Predictions of a model fitted to DFT for materials that may not exist (not first-principles results)

According to ML-DFT (r2SCAN), monoclinic Hf18Fe2Co3Rh4 in P21, #4 has a predicted energy gap of 0.0 eV.